Neural-network predictions for possibly hypothetical materials (not first-principles results)

ML-r2SCAN predicts that hexagonal La3YSe3SCl4 in P-6m2 has a m_h* of 1.26 mₑ. ML-r2SCAN gives cubic Mg4SbAs3O14 in Pm-3m a m_h* of 2.38 mₑ. ML-r2SCAN+rVV10 gives CsCuCl3 in C2/m a m_h* of 4.6 mₑ. ML-r2SCAN predicts that K11NbRu2S12O2 in C2/m has a m_h* of 17.6 mₑ. ML-r2SCAN+rVV10 predicts that monoclinic W9Se6S11 in C2/m has a m_h* of 0.94 mₑ. ML-r2SCAN gives triclinic K2Hf(VO4)2 in P-1 a m_h* of 8.3 mₑ. ML-r2SCAN+U predicts that trigonal BaLaMoTcO6 in P3121 has a m_h* of 3.6 mₑ. ML-r2SCAN gives TiAlIn3O5F6 in P21/c a m_h* of 3.15 mₑ.